Surrogate-model predictions

Compound; System; Method; Association energy for C_O′ + Re_Hf^{•} → (C_O-Re_Hf)^{×} (positive if bound) [eV]
monoclinic HfO2; Re-for-Hf substitution next to a C-for-O substitution (ReHf–CO); estimated hybrid DFT (HSE06); 2.3